Machine-learning estimates, not calculations

delafossite PtCoO₂(0001)/cubic TiRu(100) interface | ML-r2SCAN+rVV10 | separation work 6.93 J m-2
hexagonal WB₂(0001)/cubic RuAl(110) interface | ML-r2SCAN+rVV10 | separation work 5.49 J m-2
orthorhombic ZrPtGe(001)/cubic HfRu(111) interface | ML-r2SCAN+rVV10 | separation work 4.24 J m-2
rock-salt LaBi(100)/orthorhombic BaSiO₃(001) interface | ML-r2SCAN+rVV10 (remark: this method failed a lab check: work of separation) | separation work 0.86 J m-2
C15 NdPt₂(111)/hexagonal Ta₄AlC₃(0001) interface | ML-r2SCAN+rVV10 | separation work 3.88 J m-2
bcc Na(100)/cubic YB₆(111) interface | ML-r2SCAN+rVV10 | separation work 0.79 J m-2
hexagonal Ni₃N(11-21)/hexagonal Co(0001) interface | ML-r2SCAN+rVV10 | separation work 3.95 J m-2
pyrite-type PdAs₂(100)/L12 CuAu₃(100) interface | ML-r2SCAN+rVV10 | separation work 2.08 J m-2
tetragonal CuAl₂(101)/cubic VH₂(111) interface | ML-r2SCAN+rVV10 | separation work 1.91 J m-2
P63/mmc Zn(0001) on Pbcn Mo2C(111) | ML-r2SCAN+rVV10 | separation work 3.05 J m-2
R-3m Bi2Te2S(0001) on I4/mcm BaTe2(100) | ML-r2SCAN+rVV10 | separation work 0.37 J m-2
hexagonal ZrNi₃(10-10)/hexagonal Zr(0001) interface | ML-r2SCAN+rVV10 | separation work 4.5 J m-2
c-BN(110)/cubic NaBr(110) interface | ML-r2SCAN+rVV10 | separation work 0.27 J m-2
Pm-3m Ni3Ge(110) on Fm-3m Co2MnSn(111) | ML-r2SCAN+rVV10 | separation work 4.65 J m-2
rock-salt HoS(100)/β-Mo₂N(001) interface | ML-r2SCAN+rVV10 | separation work 1.98 J m-2
monoclinic CuAl(001)/cubic SrTiO₃(100) interface | ML-r2SCAN+rVV10 (remark: this method failed a lab check: work of separation) | separation work 2.14 J m-2
Be(0001) on Bi2O3(010) (bismite structure) | ML-r2SCAN+rVV10 (remark: this method failed a lab check: a work of adhesion's change between two substrates) | ideal work of separation (W_sep) 1.19 J m-2
rhombohedral NaBiO₃(0001)/cubic GaAs(110) interface | ML-r2SCAN+rVV10 | separation work 0.33 J m-2
cubic CsAu(110)/zircon-type HfSiO₄(100) interface | ML-r2SCAN+rVV10 | separation work 0.71 J m-2
cubic CoAl(111)/tetragonal AgAlSe₂(101) interface | ML-r2SCAN+rVV10 (remark: this method failed a lab check: work of separation) | separation work 2.08 J m-2
I4/mmm TiAl3(001) on Fd-3m Ge(100) | ML-r2SCAN+rVV10 (remark: this method failed a lab check: work of separation) | separation work 3.05 J m-2
hexagonal Pt₂B(0001)/hexagonal CdSe(0001)B interface | ML-r2SCAN+rVV10 (remark: this method failed a lab check: work of separation) | separation work 1.36 J m-2
P-62m Pd2Ge(11-21) on Fd-3m LaPt2(111) | ML-r2SCAN+rVV10 | separation work 2.9 J m-2
δ-NbN(100)/tetragonal AgAlSe₂(110) interface | ML-r2SCAN+rVV10 (remark: this method failed a lab check: work of separation) | separation work 1 J m-2